A fitted model's guesses for real and hypothetical materials (not first-principles results):

ML-r2SCAN+rVV10 gives monoclinic NiVTe4 [#10] (remark: without LO-TO splitting) a highest phonon wavenumber at q = 0 (without LO–TO splitting) of 250 cm^-1.
ML-r2SCAN with HSE06 band edges gives Sr on Ge's site in Cu2CdGeTe2S2 [C2] (in the growth that favours it most) (remark: further charges may be stable) a formation energy (EF = Eg/2) of 2.88 eV.
ML-DFT-PBEsol predicts that Ru5IrGa6 [Immm] has an intrinsic resistivity at 300 K of 8.1 uOhm cm.
ML-r2SCAN+rVV10 gives the Al3Sc(111)/Mo2C(111) (ζ-Fe2N type) interface (remark: this method failed a lab check) an ideal work of separation of 3.15 J m-2.
ML-r2SCAN with HSE06 band edges predicts that a V_{O} center in cubic MgGa2O4 [#227] (under the most favorable growth conditions for the defect) (remark: further charges may be stable) has a formation energy (EF = Eg/2) of 0.84 eV.
an ML model of a dielectric-dependent hybrid + SOC predicts that PbHfO3/BiSc0.25In0.75O3 on NdGaO3(001) (remark: this method failed a lab check) has a ΔEv (PbHfO3 relative to BiSc0.25In0.75O3) of 0.02 eV.
ML-DFT-r2SCAN predicts that cubic Y3Ti3ZnIr3 [#223] has a heat of formation of -0.67 eV per atom.
ML-DFT-HSE06 predicts that rhombohedral Rb4LiF6 [#167] has an estimated band gap Eg of 0.00 eV.
ML-DFT-HSE06 predicts that amorphous GeSiSbTe (atomic ratio Ge:Si:Sb:Te = 43:18:20:19) (remark: a learned potential made the glass) has an estimated band gap excluding tail states of 1.36 eV.
ML-r2SCAN with HSE06 band edges gives a TiAl3 contact to ZnS(001) (remark: this method failed a lab check) an electron barrier height of 0.92 eV.
ML-r2SCAN, with HSE06's ε∞ predicts that Li3TaSe4 [C2/c] has a static dielectric constant of 18.9.
ML-DFT-HSE06 gives an Al_{Mg} center in orthorhombic Mg2InSbN4 [#31] (remark: further charges may be stable) a (+/0) donor level above the valence band of 2.22 eV.